ML-HSE06 with spin–orbit coupling gives a ZnTe₀.₉₃₇₅Se₀.₀₆₂₅/GaAs heterostructure grown on GaAs(110) (remark: this method failed a lab check) a barrier height for holes going from ZnSe₀.₀₆₂₅Te₀.₉₃₇₅ to GaAs of 0.30 eV.

ML-r2SCAN predicts that the TiGe (0001) surface (P6₃/mmc) has a work function Φ of 3.98 eV.

ML-HSE06 predicts that Sr₂LuWS₆ (I4/m) has a predicted band gap of 0.50 eV.

ML-r2SCAN predicts that TbRh₃B₂ (P6/mmm) has a bulk resistivity at room temperature of 33.1 μΩ·cm.

ML-r2SCAN predicts that the interface between crystalline Nb₃Au and a-SiO₂ (remark: a learned potential made the glass) has a work of separation with slabs frozen at the interface geometry of 1.84 J/m².

ML-r²SCAN with HSE06 band edges predicts that the Mo₂N/InAlAs₂(001) interface (remark: this method failed a lab check) has a Schottky barrier to the conduction band of 0.56 eV.

ML-r²SCAN with HSE06 band edges predicts that a native selenium interstitial in calcium selenate (I4₁/a) (growth conditions giving the lowest defect formation energy) (remark: further charges may be stable) has a defect formation energy with EF halfway between the VBM and CBM of 4.60 eV.

ML-r²SCAN+rVV10 predicts that the orthorhombic Ti₃B₄(001)/cubic ZnGa₂O₄(110) interface (remark: this method failed a lab check) has an interfacial work of separation of 2.88 J/m².

ML-r²SCAN+U+rVV10 predicts that cesium tetrabromomanganate(II) (Pnma) (remark: without LO-TO splitting) has a maximum zone-center phonon frequency (no LO-TO splitting) of 235 1/cm.

ML-r2SCAN predicts that the Ti₂CoAl₂Si (001) surface (Cmcm) has a surface formation energy of 2.00 J/m².

ML-r²SCAN+U gives the MnFe₂F₆ (01-1) surface (P-1) (from the bulk band edges) an IP of 5.64 eV.

ML-r²SCAN+rVV10 with HSE06 band edges gives perovskite Ti₃AlN(100)/C-type Lu₂O₃(110) (remark: this method failed a lab check) a Schottky barrier to the conduction band of 1.31 eV.

ML-r²SCAN with HSE06 band edges gives the TiGa₃/BeTe(110) interface (remark: this method failed a lab check) a Schottky barrier to the conduction band of 1.71 eV.

ML-r2SCAN gives CsBi₂CuS₄ (Cmc2₁) an isotope-pure κph at T = 300 K, averaged over directions (BTE, r2SCAN) of 0.81 W/(m K).

ML-r2SCAN gives Zr₂Al₁₇ (R-3m) (remark: without LO-TO splitting) a maximum zone-center phonon frequency (no LO-TO splitting) of 394 1/cm.

ML-r²SCAN+rVV10 with HSE06 band edges gives a film of tetragonal AlGaAs₂(100) [zincblende (110)] on orthorhombic YF₃(101) a barrier height for holes going from AlGaAs₂ to YF₃ of 6.57 eV.